Estimated by a model fitted to DFT

Task: estimate the ML-estimated r2SCAN+rVV10 result for Fd-3m Lu2Sn2O7(110) on P2/c InNbO4(110).
Answer: work of separation per unit area 1.64 J/m²

Task: estimate the ML-estimated r2SCAN+rVV10 result for P63/mmc Hf3Al3C5(0001) with a Fm-3m Ag(111) overlayer.
Answer: work of separation per unit area 2.65 J/m²

Task: estimate the ML-estimated r2SCAN+rVV10 result for I4/mcm CuAl2(211) with a Pnma HfSi(001) overlayer.
Answer: work of separation per unit area 2.67 J/m²

Task: estimate the ML-estimated r2SCAN+rVV10 result for I23 Bi12GeO20(100) with a Fm-3m BaS(100) overlayer.
Answer: work of separation per unit area 0.77 J/m²

Q: What does ML-estimated r2SCAN+rVV10 give for P-421c Pd4Se(001) with a P4/nmm ZrSiS(001) overlayer?
A: The work of separation per unit area is 1.93 J/m².

Q: What does ML-estimated r2SCAN+rVV10 give for R-3m NaScO2(10-14) with an I41/amd MoB(001) overlayer (remark: this method failed a lab check: work of separation)?
A: The work of separation per unit area is 1.63 J/m².

Task: estimate the ML-estimated r2SCAN+rVV10 result for Pm-3m TiRe(100) with an I4/mmm Pa(110) overlayer.
Answer: work of separation per unit area 5.84 J/m²

Q: What does ML-estimated r2SCAN+rVV10 give for P6/mmm YSi2(11-20) with an I4/mcm Zr2Si(101) overlayer?
A: The work of separation per unit area is 2.65 J/m².

Q: What does ML-estimated r2SCAN+rVV10 give for Pnma MoO3(100) on I41/amd In2S3(001)?
A: The work of separation per unit area is 0.36 J/m².

Q: What does ML-estimated r2SCAN+rVV10 give for R-3c LaAlO3(0001) with a P63/mmc K3Bi(0001) overlayer?
A: The work of separation per unit area is 0.79 J/m².

Q: What does ML-estimated r2SCAN+rVV10 give for P63/mmc PtSn(10-10) with an I4/mcm W5Si3(110) overlayer?
A: The work of separation per unit area is 2.51 J/m².

Q: What does ML-estimated r2SCAN+rVV10 give for P63mc ZnO(10-10) with a P63/mmc Zn(0001) overlayer (remark: this method failed a lab check: work of separation)?
A: The work of separation per unit area is 1.21 J/m².

Task: estimate the ML-estimated r2SCAN+rVV10 result for I4/mmm Hf3Te2(001) with a Pm-3n Mo3Ge(100) overlayer.
Answer: work of separation per unit area 1.3 J/m²

Task: estimate the ML-estimated r2SCAN+rVV10 result for F-43m AlSb(110) with a Pm-3m HfRu(100) overlayer (remark: this method failed a lab check: work of separation).
Answer: work of separation per unit area 3.4 J/m²

Task: estimate the ML-estimated r2SCAN+rVV10 result for Pm-3m TlBr(100) with a P21/c NdS2(100) overlayer.
Answer: work of separation per unit area 0.43 J/m²

Task: estimate the ML-estimated r2SCAN+rVV10 result for P-4m2 Si3Ge(112) [diamond structure (110)] with a Pm-3m ZrRh3(110) overlayer (remark: this method failed a lab check: work of separation).
Answer: work of separation per unit area 4.63 J/m²

Q: What does ML-estimated r2SCAN+rVV10 give for Cu(111) on top of β-NaFeO2-type LiGaO2(010) (remark: this method failed a lab check: a work of adhesion's change between two substrates)?
A: The interface separation energy is 1.29 J/m².

Q: What does ML-estimated r2SCAN+rVV10 give for P4/nmm ZrSiS(001) on Pm-3m ScPd3(100)?
A: The work of separation per unit area is 1.91 J/m².

Task: estimate the ML-estimated r2SCAN+rVV10 result for P6/mmm LaGa2(0001) on P-6m2 GaSe(0001) (remark: this method failed a lab check: work of separation).
Answer: work of separation per unit area 1.41 J/m²

Task: estimate the ML-estimated r2SCAN+rVV10 result for I4/mmm Rb2HgO2(001) with a P63/mmc LaSeF(10-10) overlayer.
Answer: work of separation per unit area 0.38 J/m²

Q: What does ML-estimated r2SCAN+rVV10 give for P63/mmc Ti(10-10) with an I4/mcm Ta5Si3(101) overlayer?
A: The work of separation per unit area is 4.63 J/m².

Q: What does ML-estimated r2SCAN+rVV10 give for Pnma BaCu2S2(100) with a P4/mmm TaRu(111) overlayer (remark: this method failed a lab check: work of separation)?
A: The work of separation per unit area is 3.39 J/m².

Task: estimate the ML-estimated r2SCAN+rVV10 result for R-3c Al2O3(0001) with a P63/mmc Dy(0001) overlayer (remark: this method failed a lab check: work of separation).
Answer: work of separation per unit area 2.11 J/m²

Q: What does ML-estimated r2SCAN+rVV10 give for P63/mmc Ho(10-11) with a Cmcm YGe(001) overlayer?
A: The work of separation per unit area is 2.2 J/m².